Properties predicted by machine learning for known or invented materials (not simulated directly):

PbHgTlS$_3$(100) surface [Pmn2$_1$] by ML-r2SCAN+rVV10 => surface energy 0.4 J/m2
Tl$_3$NbS$_4$(110) surface [I$\bar{4}$3m] by ML-r2SCAN+rVV10 => ionization energy 5.6 eV